An As-on-P antisite in Ga32As8P23N (I222, #23) was studied in ML-r²SCAN with HSE06 band edges (remark: further charges may be stable), where its (0/+1) thermodynamic transition level above the valence band edge equals 0.01 eV.